{"compound": "Sr2RhIrO2", "space_group": "P-4m2", "method": "ML-r2SCAN+rVV10", "remark": "probably metallic, and in good metals electrons carry most of the heat", "minimum lattice thermal conductivity [W/(m K)]": 0.86}
{"compound": "Cd3NiO4", "space_group": "R-3c", "method": "ML-r2SCAN+U", "minimum lattice thermal conductivity [W/(m K)]": 1.16}
{"compound": "LaCd3", "space_group": "Cmcm", "method": "ML-r²SCAN", "remark": "probably metallic, and in good metals electrons carry most of the heat", "minimum lattice thermal conductivity [W/(m K)]": 0.410}
{"compound": "Pt5MgP", "space_group": "P4/mmm", "method": "ML-r²SCAN", "remark": "probably metallic, and in good metals electrons carry most of the heat", "minimum lattice thermal conductivity [W/(m K)]": 0.815}
{"compound": "SrRhF4", "space_group": "P-1", "method": "ML-r2SCAN+U", "minimum lattice thermal conductivity [W/(m K)]": 0.88}
{"compound": "Mg4Au2Ag", "space_group": "R-3m", "method": "ML-r²SCAN", "remark": "probably metallic, and in good metals electrons carry most of the heat", "minimum lattice thermal conductivity [W/(m K)]": 0.627}
{"compound": "Mg5Pd4Zr", "space_group": "P4/mmm", "method": "ML-r²SCAN", "remark": "probably metallic, and in good metals electrons carry most of the heat", "minimum lattice thermal conductivity [W/(m K)]": 0.772}
{"compound": "Sc3B3N", "space_group": "C2/m", "method": "ML-r²SCAN", "remark": "probably metallic, and in good metals electrons carry most of the heat", "minimum lattice thermal conductivity [W/(m K)]": 2.37}
{"compound": "Pd6Ir2Pt", "space_group": "C2/m", "method": "ML-r²SCAN", "remark": "probably metallic, and in good metals electrons carry most of the heat", "minimum lattice thermal conductivity [W/(m K)]": 0.86}
{"compound": "Pd2Y2C3", "space_group": "C2/m", "method": "ML-r²SCAN", "remark": "probably metallic, and in good metals electrons carry most of the heat", "minimum lattice thermal conductivity [W/(m K)]": 1.01}
{"compound": "Mn2Cr4CoIr2N", "space_group": "I-4c2", "method": "ML-r²SCAN", "remark": "probably metallic, and in good metals electrons carry most of the heat", "minimum lattice thermal conductivity [W/(m K)]": 1.21}
{"compound": "V2Se3", "space_group": "P21/m", "method": "ML-r²SCAN", "remark": "probably metallic, and in good metals electrons carry most of the heat", "minimum lattice thermal conductivity [W/(m K)]": 0.734}
{"compound": "Sr3MgZr3Sc3Au2", "space_group": "Cm", "method": "ML-r²SCAN", "remark": "probably metallic, and in good metals electrons carry most of the heat", "minimum lattice thermal conductivity [W/(m K)]": 0.489}
{"compound": "Hf5Al3Zn6Au15", "space_group": "C2", "method": "ML-r²SCAN", "remark": "probably metallic, and in good metals electrons carry most of the heat", "minimum lattice thermal conductivity [W/(m K)]": 0.571}
{"compound": "KNaMoS4", "space_group": "P21/m", "method": "ML-r2SCAN+rVV10", "minimum lattice thermal conductivity [W/(m K)]": 0.461}
{"compound": "Ca9In4Ni32Ag3", "space_group": "P63/mmc", "method": "ML-r²SCAN", "remark": "probably metallic, and in good metals electrons carry most of the heat", "minimum lattice thermal conductivity [W/(m K)]": 0.97}